# Values estimated by a neural network

KCuBr2 (C2/c, #15) by ML-r²SCAN+rVV10 -> shear modulus 7.8 GPa
n = 3 Ruddlesden–Popper Sr4Ti3O10, phosphorus on the oxygen site by an ML model of the study of a defect (r²SCAN, against HSE06's band edges) (remark: further charges may be stable) -> defect formation energy E_f (EF at midgap, most favorable chemical potentials) 1.33 eV
TeO2F2 (I4_1md, #109) by ML-r2SCAN -> shear modulus 42.1 GPa
Bi2SnF8 (C2/m, #12) by ML-r2SCAN -> compression modulus 73 GPa
BaW5(11-20) surface (P6/mmm, #191) by ML-PBEsol -> electron work function 3.32 eV
NbSn2/H-terminated diamond(110) by ML-r²SCAN with HSE06 band edges (remark: this method failed a lab check) -> n-type Schottky barrier 4.91 eV
RbCuFe(PO4)2(001) surface (P2_1/c, #14), from the bulk band edges by ML-r²SCAN+U -> ionization potential 6.75 eV
CaSiAs (P4/nmm, #129) by ML-HSE06 -> predicted bandgap 0.00 eV